amorphous As70Y30 oxynitride with 40% N by ML-r2SCAN (remark: a learned potential made the glass) -> E_form -1.76 eV atom⁻¹
C7H3Cl2NO4 (No. 2) by ML-r²SCAN+rVV10 -> effective hole mass 6.3 m0